Y$_3$Rh$_2$PtTi$_2$Hf (Amm2) by ML-DFT (r2SCAN) => absorptive part of the interband relative permittivity at 2 eV 18.7